Rough figures, taken from calculations and perturbed at random

At the approximate HSE06 level, H_i-B_C in 4H-carborundum (remark: at or just beyond a band edge in HSE06) shows a donor level (+/0) above Ev of -0.02 eV.